These calculated values have been blurred a little, so none is exact

With approximate HSE06, we obtain for the C_Ga–Cd_Ga complex in wurtzite gallium nitride (P63mc) a binding energy of the complex for (C_Ga-Cd_Ga)^0 from C_Ga^+ + Cd_Ga^- (isolated defects minus complex) of 1.5 eV.
With approximate HSE06, we obtain for the Al_Hf–Mg_Hf complex in baddeleyite-type hafnium oxide a binding energy of the complex for (Al_Hf-Mg_Hf)^3- from Al_Hf^- + Mg_Hf^2- (isolated defects minus complex) of -0.51 eV.